Wherever a method is named below, the value is a machine-learned estimate of what it would give, not a calculation or measurement. Some random noise has been added.

Question: For the Ti_i defect at the amorphous HfO2/Ge(001) interface (remark: an idealized interface; a learned potential made the glass), what is the segregation energy per atom (most stable interface position minus a position inside the semiconductor) in ML-r2SCAN? Answer: -4.2 eV.
The value we adopt for the ML-r2SCAN segregation energy per atom (most stable interface position minus a position inside the semiconductor) of the Be_Si substitutional defect located at the Si(111)/Y (hcp) boundary (remark: an idealized interface) is -1.57 eV.
System: In occupying one Si site located at the Si(001)/Ta2Si (CuAl2 type) boundary (remark: an idealized interface); functional: ML-r2SCAN; interfacial dopant segregation energy: about -1.1 eV.
In the ML-r2SCAN description of Be at a site normally held by Si at the interface between Cd and Si(001) (remark: an idealized interface), the segregation energy (final minus initial energy as the dopant leaves the semiconductor interior for the best interface site) is -1.1 eV.
As for the Zn_Si substitutional defect sitting between the Mo8P5 (relaxed from COD 1527600) film and the Si(111) surface (remark: an idealized interface), the best-site segregation energy with ML-r2SCAN comes out at -1.9 eV.
The value we adopt for the ML-r2SCAN interface segregation energy (lowest-energy interface site minus semiconductor bulk site) of In occupying one Si site where LaC2 meets Si(001) (remark: an idealized interface) is about -1.0 eV.
